Estimates, from a fitted model

For each compound: ML-estimated bulk modulus [GPa]; ML-estimated room-temperature thermal conductivity [W/(m K)]; ML-estimated mean atomic volume [Å³]; ML-estimated Debye temperature θ_D [K]; ML-estimated Young modulus [GPa]
CdSb2S4, 28 1.0 24.4 189 34.4
LaPt3Ge, 140 12 18.88 229 141
Rb3Ca6Fe2N7, 63 2.7 18.72 335 76
Ho2Hf2As4S13, 37 1.0 22.1 236 53
ZrMo2Ga4, 150 15 15.95 406 230
Er2InNi4Pt6, 180 20 15.58 276 190
Na(CoSb3)4, 90 4.1 22.5 285 122
Mg0.1924Ni0.7696Al0.098Si0.94O2.989, 150 5.0 10.28 699 203